These calculated values have been blurred a little, so none is exact

α-Al2O3, Ca_Al-Zr_Al complex by approximate HSE06 -> charge-neutral pair binding energy 5.58 eV
bulk hexagonal BN, Mg-on-B substitution immediately neighbouring a single Al atom replacing B by approximate HSE06 (remark: Al_B–Mg_B(+1) has rearranged away from the named sites) -> binding energy (attraction positive) for Al_B(0) + Mg_B(+1) → Al_B–Mg_B(+1) 0.53 eV
wurtzite AlN, 1NN complex of a single Ca atom replacing Al with O substituting for N by approximate HSE06 -> ε(+1/0) − E_V 0.67 eV
monoclinic HfO2 in P21/c, Lu on Hf's site next to Sc on Hf's site by approximate HSE06 (remark: the host may rearrange around Lu_Hf–Sc_Hf(+2); the host may rearrange around Sc_Hf(+1)) -> binding energy with the Fermi level at the host's own trapped hole's level 0.92 eV
HfZrO4 in Pc, Y on Hf's site next to Y on Zr's site, an ordered alloy by approximate HSE06 -> binding energy of the complex formed via Y_Hf(-1) + Y_Zr(-1) → Y_Hf–Y_Zr(-2) -0.3 eV
wurtzite GaN in P63mc, P_N-N_i pair by approximate HSE06 -> binding energy (positive if they attract) (P_N(0) + N_i(-1) → P_N–N_i(-1)) 0.21 eV
SnO2 in P42/mnm, hafnium migration by the interstitial mechanism, rutile, charge +4 by approximate HSE06 -> migration barrier (along [0 0 1]) 1.72 eV
cubic CaF2, vacancy of Ca next to interstitial F by approximate HSE06 (remark: v_Ca–F_i(-3) may not be converged) -> binding energy (positive if they attract) (v_Ca(-2) + F_i(-1) → v_Ca–F_i(-3)) -0.77 eV
Cu2O in Pn-3m, oxygen vacancy beside a sodium atom occupying a copper site by approximate HSE06 -> charge-conserving binding energy for Na_Cu(0) + v_O(0) → Na_Cu–v_O(0) -0.57 eV
SrTiO3, Cl_O bound to a nearest-neighbour O vacancy in charge state +3, tetragonal by approximate r2SCAN (remark: The guest and the vacancy have formal charges of one sign, so they may repel, and be kept together only by the definition) -> migration energy (in all three dimensions) 1.09 eV
silicon, nearest-neighbour configuration of Ga on the Si sublattice and the Au-on-Si substitution by approximate HSE06 -> binding energy, neutral complex from neutral partners 1.3 eV
zinc-blende InP, N_P-V_In pair by approximate HSE06 (remark: N_P–v_In(0) can rearrange into a lower defect; the host may rearrange around N_P–v_In(0); N_P–v_In can rearrange into a lower defect; v_In(0) can rearrange into a lower defect; the host may rearrange around v_In(0); v_In can rearrange into a lower defect) -> neutral-state association energy 0.32 eV